Crystal, Symmetry, System, Method, Diffusion energy barrier [eV]
BeCuInS3, "Cmcm, orthorhombic", "migration of the Cu interstitial, ion charge: 1, path: the easiest", ML-r²SCAN on a learned potential's paths, 0.17